To the reader: each result here is what a machine-learned model estimates the named functional would give, not a calculation or measurement. Some random noise has been added.

When the interface between Nb(110) and LiF(110) containing Cl at a dose of 1.3e15 cm^-2 (remark: not checked against measurements) is treated with surrogate DFT-r2SCAN, the relaxed work of separation (impurity left on the energetically preferred surface) is about 0.1 J/m2.
System: the Cu(111)/Ta-terminated Ta2N(0001) junction incorporating a sheet density of 2.8e14 F atoms per cm² (remark: this method has passed no lab check, and failed one on pairs that react); functional: surrogate r²SCAN+rVV10; relaxed work of separation: 2.73 J/m2.
For an overlayer of La(111) on VB(101) with S at an areal density of 9.9 nm^-2 at the buried interface (remark: not checked against measurements), the relaxed work of separation expected from surrogate DFT-r2SCAN is 1.2 J/m2.
The work of separation (relaxed separated slabs minus the joined interface, per unit area, with the impurity on its preferred side) obtained with surrogate DFT-r2SCAN for YVO4(100) coated with Re(0001), with N impurities at 5.6e14 cm⁻² at the boundary (remark: not checked against measurements) is 0.8 J/m2.
Note on a layer of TiN(001) on a substrate of quartz-structured SiO2(0001) with P at a dose of 1.3e15 cm^-2 sandwiched between them (remark: this method failed a lab check: a work of adhesion's change between two substrates): film-substrate work of separation (including relaxation, with the impurity remaining on the surface where it is more stable) with surrogate r²SCAN+rVV10 is about 0.5 J/m2.
What does surrogate r²SCAN+rVV10 give for the interfacial work of separation (both surfaces relaxed, impurity retained by the one that binds it more strongly) of Sr-terminated SrHfO3(101) coated with Ta(110), with 6.0e14 atoms/cm² of Si at the boundary (remark: this method failed a lab check: a work of adhesion's change between two substrates)? 1.48 J/m2.
The surrogate DFT-r2SCAN relaxed interfacial work of separation for a layer of Ti(0001) on a substrate of Ti-terminated Ti5Si3(10-11) with a sheet density of 2.5e14 C atoms per cm² sandwiched between them (remark: not checked against measurements) is 4.1 J/m2.
For the separation energy per unit area (after relaxation, impurity kept on the side that minimizes the energy) of Au(001) on rutile-structured GeO2(100) with 6.6e14 atoms/cm² of F between them (remark: this method failed a lab check: a work of adhesion's change between two substrates), surrogate r²SCAN+rVV10 yields about 1.7 J/m2.
In the surrogate r²SCAN+rVV10 description of Cr(110) on α-cristobalite-structured SiO2(101) with H impurities at 9.0e14 cm⁻² trapped beneath the film (remark: this method failed a lab check: a work of adhesion's change between two substrates), the interfacial work of separation (both surfaces relaxed, impurity retained by the one that binds it more strongly) is about 0.27 J/m2.
The surrogate r²SCAN+rVV10 functional places the work of adhesion (energy per area to part the interface into relaxed surfaces, leaving the impurity where the energy is lower) for the Ir(111)/Sr-terminated SrHfO3(010) interface with S at a dose of 4.0e14 cm^-2 (remark: this method failed a lab check: a work of adhesion's change between two substrates) at about 0.7 J/m2.
Result for the Pd(111)/Pt-terminated PtCoO2(0001) interface with 1/4 ML of Cl (remark: not checked against measurements), surrogate DFT-r2SCAN level, relaxed work of separation (cost per unit area of detaching the film, with the impurity on the more favourable face): 1.59 J/m2.
With surrogate r²SCAN+rVV10, the work of separation (relaxed, with the impurity staying on whichever surface gives the lower energy) for the Rh(111)/α-cristobalite-structured SiO2(111) stack with 8.6 atoms/nm² of H between the layers (remark: this method failed a lab check: a work of adhesion's change between two substrates) is 0.70 J/m2.
The surrogate r²SCAN+rVV10 functional places the work of adhesion (energy per area to part the interface into relaxed surfaces, leaving the impurity where the energy is lower) for a layer of Os(0001) on a substrate of YF3(001) with 13.8 S atoms per square nanometre sandwiched between them (remark: this method failed a lab check: a work of adhesion's change between two substrates) at about 0.48 J/m2.
